Ce2Ir5B2 (space group R-3m), (0001) surface by ML-r2SCAN meta-GGA -> work function Φ 3.17 eV
Na4Cu2NbVS8 (space group P-4m2), (110) surface by ML-r2SCAN meta-GGA -> ionization potential 4.19 eV
cubic Pt(100) on hexagonal Zr(10-10) by ML-r²SCAN+rVV10 (remark: this method failed a lab check) -> interface separation energy 6.22 J m-2
NaBF4 (space group Cmcm) by ML-r2SCAN meta-GGA -> effective mass (holes) 10.5 m0